# Learned estimates of DFT results for real and hypothetical materials

MoSbSe (space group C2/m) / ML-r2SCAN+rVV10 / plasma energy: 2.33 eV
CHf2 (space group No. 162) / ML-DFT (r2SCAN) / plasma energy: 3.37 eV
Bi9La12Sb3Tm4 (space group No. 99) / ML-r2SCAN+rVV10 / plasma energy: 2.37 eV
Ga8Sc8TiV4 (space group No. 121) / ML-DFT (r2SCAN) / plasma energy: 1.26 eV
Al4C2In5Si3Sr5 (space group No. 160) / ML-DFT (r2SCAN) / plasma energy: 2.54 eV
BCo10Ge5Ti4 (space group No. 166) / ML-DFT (r2SCAN) / plasma energy: 2.24 eV
BaPd2Pt2 (space group No. 139) / ML-DFT (r2SCAN) / plasma energy: 3.48 eV
IrPtSc2 (space group No. 225) / ML-DFT (r2SCAN) / plasma energy: 6.58 eV
Fe2InPd5 (space group No. 139) / ML-DFT (r2SCAN) / plasma energy: 4.27 eV
Nb5Al2Sb (space group I4/mcm) / ML-DFT (r2SCAN) / plasma energy: 2.51 eV
HfPd6Si6 (space group No. 191) / ML-DFT (r2SCAN) / plasma energy: 3.59 eV
Ir2ScSiSr (space group No. 129) / ML-DFT (r2SCAN) / plasma energy: 3.05 eV
Mg6Nb6Zr (space group No. 191) / ML-DFT (r2SCAN) / plasma energy: 3.00 eV
Se8TlV5 (space group No. 12) / ML-DFT (r2SCAN) / plasma energy: 0.63 eV
Cu8Mg6PdRh (space group No. 6) / ML-DFT (r2SCAN) / plasma energy: 5.44 eV
Ge7Mn3 (space group No. 12) / ML-DFT (r2SCAN) / plasma energy: 2.53 eV